Surrogate-model predictions

| Compound | Method | Remark | Band offset VBM(β-Y2O3) − VBM(β-AlGaO3) [eV] |
|---|---|---|---|
| junction between β-Y2O3 and β-AlGaO3 on a (010) β-Al0.5Ga1.5O3 substrate | an ML model of a dielectric-dependent hybrid + SOC | this method failed a lab check | 0.09 |